Surrogate-model predictions

orthorhombic Pd7Se4(010) covered by cubic LaMg3(100)
functional: ML-r2SCAN+rVV10
ideal work of separation (W_sep): 3.3 J/m²

cubic YbHg(110) covered by cubic CoGa(110)
functional: ML-r2SCAN+rVV10
ideal work of separation (W_sep): 2.5 J/m²